Q: What does ML-r2SCAN give for a neutral Pt vacancy (VPt) in tetragonal SiPt3 (space group I4/mmm, No. 139) (Pt-rich)?
A: The formation energy is 0.63 eV.

Task: estimate the ML-r2SCAN result for a neutral O vacancy (VO) in monoclinic Y4Ga2O9 (space group P21/c, No. 14) (O-rich).
Answer: formation energy 4.46 eV

Q: What does ML-r2SCAN give for a neutral Ti vacancy (VTi) in hexagonal Ti7FeCu23Pd3 (space group P-62m, No. 189) (Ti-rich)?
A: The formation energy is 2.04 eV.

Q: What does ML-r²SCAN+rVV10 give for a neutral Ag vacancy (VAg) in orthorhombic RbAgHfTeO2 (space group Cmcm, No. 63) (Ag-rich)?
A: The formation energy is 0.26 eV.

Task: estimate the ML-r2SCAN result for a neutral Se vacancy (VSe) in tetragonal Ni2CdSnSe4 (space group I-42m, No. 121) (Se-rich).
Answer: formation energy 2.05 eV

Task: estimate the ML-r2SCAN result for a neutral Ba vacancy (VBa) in hexagonal BaIr (space group P63/mmc, No. 194) (Ba-rich).
Answer: formation energy 2.36 eV

Task: estimate the ML-HSE06 result for a neutral Se vacancy (VSe) in orthorhombic HgCdBe3Se5 (space group C2221, No. 20) (Se-rich).
Answer: formation energy 2.10 eV

Q: What does ML-r2SCAN give for a neutral Sb vacancy (VSb) in hexagonal BaZr4N2Sb (space group P-6m2, No. 187) (Sb-rich)?
A: The formation energy is 2.12 eV.